ML estimates (not simulated directly):

monoclinic C₂H₅Rb₂NO₅S₂ (space group #14); ML-r²SCAN+rVV10 shifted to the HSE06 gap; real refractive index (589 nm) 1.61
hexagonal Nd₃MnAlS₇ (space group #173); ML-r²SCAN shifted to the HSE06 gap; real refractive index (589 nm) 2.63
monoclinic Cs₃Cd₂SbO₆ (space group #12); ML-r²SCAN shifted to the HSE06 gap; real refractive index (589 nm) 2.00
triclinic C₁₂H₁₄IN₆O₂S (space group #2); ML-r²SCAN+rVV10 shifted to the HSE06 gap; real refractive index (589 nm) 1.90
triclinic RaSrCaWO₆ (space group #2); ML-r²SCAN shifted to the HSE06 gap; real refractive index (589 nm) 2.09
C4H2O3 (space group P212121); ML-r²SCAN+rVV10 shifted to the HSE06 gap; real refractive index (589 nm) 1.77
tetragonal Rb₂RuOCl₅ (space group #107); ML-r²SCAN+rVV10 shifted to the HSE06 gap; real refractive index (589 nm) 2.14
BaNiSc2S4 (space group C2/c); an ML model of an independent-particle absorption spectrum (r²SCAN, shifted to HSE06's gap); real refractive index (589 nm) 3.28
Sn16H12ClNOIr (space group P-1); ML-r²SCAN+rVV10 shifted to the HSE06 gap; real refractive index (589 nm) 3.67
NdInTe4SO14 (space group P-1); ML-r²SCAN shifted to the HSE06 gap; real refractive index (589 nm) 2.04
monoclinic Pb₃Mg₂S₈ (space group #12); ML-r²SCAN shifted to the HSE06 gap; real refractive index (589 nm) 3.31
orthorhombic Sn₂TiO₆ (space group #19); ML-r²SCAN shifted to the HSE06 gap; real refractive index (589 nm) 2.14